ML-r2SCAN+rVV10 gives GeSe glass (atomic ratio Ge:Se = 75:25) (remark: a learned potential made the glass) an elastic modulus (E) of 58 GPa.
ML-r2SCAN gives CaSi4O9 (No. 5) an ε∞ (r2SCAN) of 2.72.
ML-r2SCAN predicts that amorphous Mg52In35Si13 oxide (remark: a learned potential made the glass) has a static relative permittivity of 11.6.
ML-HSE06 gives an In-site vacancy (V_In) in Na4Sc3InS8 (No. 166) (remark: further charges may be stable) an acceptor ionization energy (0/−) of 0.78 eV.
an ML model of a dielectric-dependent hybrid with spin–orbit coupling gives the interface of LaAl0.5In0.5O3 with SrTiO3, pseudomorphic on SrSnO3(001) (remark: this method failed a lab check) a valence band offset ΔEv (positive if lower in SrTiO3) of -0.43 eV.
ML-r2SCAN+U on a learned potential's paths gives Co migration by the vacancy mechanism in LiAc3Co2O9 (P1) (charge: 2, path: the easiest) a migration barrier of 2.42 eV.
ML-r2SCAN predicts that ZnInON (No. 29) (remark: without LO-TO splitting) has a highest-frequency Γ mode without LO–TO splitting of 608 cm-1.
ML-r2SCAN+U predicts that LiGa2RuF6 (No. 225) has a compression modulus of 68 GPa.
an ML model of the study of adsorption in HSE06+D4 (starting from r2SCAN's structures) predicts that the (10-10) surface of Ni2Hf3S6 (P31m) has an energy of adsorption of hydrogen from D4-corrected HSE06 of -0.59 eV.
ML-HSE06 gives amorphous As22Sb4Se74 (remark: a learned potential made the glass) an estimated Eg (without band tails) of 2.03 eV.
ML-r2SCAN predicts that a (111) slab of ScVFe2 (No. 123) has a WF of 3.77 eV.
ML-r2SCAN gives AuHf on an a-SiO2 substrate (remark: a learned potential made the glass; this method failed a lab check) an effective gate work function φm,eff of 3.99 eV.
ML-r2SCAN+rVV10 with HSE06 band edges predicts that ScRh3 (100)/Zn2SnO4 (010) [spinel (110)] (remark: this method failed a lab check) has an electron injection barrier of -0.01 eV.
ML-r2SCAN+rVV10 and PBEsol+U predicts that Bi6MnS10 (No. 166) has a high-frequency dielectric constant of 13.5.
ML-r2SCAN gives a (001) slab of LiBi(SeO4)2 (No. 12) an E_vac − E_VBM of 7.15 eV.
ML-r2SCAN predicts that Mg2IrSi2 (No. 189) has an estimated band gap Eg of 0.00 eV.